- MnZn$_6$As [No. 123]: ML-r²SCAN interband ε2 (1 eV) 46